monoclinic MoAs5O15 (space group P21/m) | ML-r2SCAN+U+rVV10 | energy separation to the next valence band of the same spin 0.041 eV